Estimated by a model fitted to DFT

Formula, Symmetry, System, Theory, Result
wurtzite GaN, P63mc, C on N's site next to Sr on Ga's site, estimated HSE06 hybrid DFT, pairing energy for Fermi energy at the valence band edge (> 0 is attractive) 3.05 eV
3C-SiC, F-43m, Be on C's site next to interstitial Cl, ML-HSE06 hybrid DFT, pairing energy for (Be_C–Clᵢ) (q = +1) from Be_C (q = 0) + Clᵢ (q = +1) (> 0 is attractive) 2.3 eV
β-Si₃N₄, -, V_Si–Beᵢ center, estimated HSE06 hybrid DFT, pairing energy for Fermi energy at the conduction band edge (> 0 is attractive) 1.74 eV
monoclinic HfO₂, -, Be_Hf–Ca_Hf center, surrogate HSE06 hybrid DFT, pairing energy for (Be_Hf–Ca_Hf) (q = -4) from Be_Hf (q = -2) + Ca_Hf (q = -2) (> 0 is attractive) -0.43 eV
bixbyite In2O3, Ia-3, As on In's site next to Cl on O's site, estimated HSE06 hybrid DFT, pairing energy for Fermi level at the host's own trapped hole's level (> 0 is attractive) -0.61 eV